Neural-network predictions for materials that may not exist (not calculations).

ML-r2SCAN meta-GGA run on Pd2Hg (space group P-3m1), single Hg ↔ Pd site swap, charge: 0 finished: total energy change on exchanging the positions of two nearby atoms = 0.55 eV
ML-r2SCAN meta-GGA run on Mn6Zr6HCl18 (space group P1), single Mn ↔ Zr site swap, charge: 0 finished: total energy change on exchanging the positions of two nearby atoms = 1.96 eV
ML-r2SCAN meta-GGA run on Mg3TeO6 (magnesium orthotellurate) (space group R-3), single Mg ↔ Te site swap, charge: 0 finished: total energy change on exchanging the positions of two nearby atoms = 5.63 eV
ML-r2SCAN meta-GGA run on Nb3InAg2B3 (space group R32), single B ↔ In site swap, charge: 0 finished: total energy change on exchanging the positions of two nearby atoms = 3.83 eV
ML-r2SCAN meta-GGA run on La5Co2Al3 (space group Cmcm), Co and Al on each other's sites, charge: 0 finished: total energy change on exchanging the positions of two nearby atoms = 0.79 eV
ML-r2SCAN meta-GGA run on CsRbPdGe2 (space group Pmma), single Cs ↔ Pd site swap, charge: 0 finished: total energy change on exchanging the positions of two nearby atoms = 2.52 eV
ML-r2SCAN meta-GGA run on IrTaO5 (space group C2/c), Ir and Ta on each other's sites, charge: 0 finished: total energy change on exchanging the positions of two nearby atoms = 0.53 eV
ML-r2SCAN meta-GGA run on IrSb (space group P63/mmc), Ir and Sb on each other's sites, charge: 0 finished: total energy change on exchanging the positions of two nearby atoms = 3.64 eV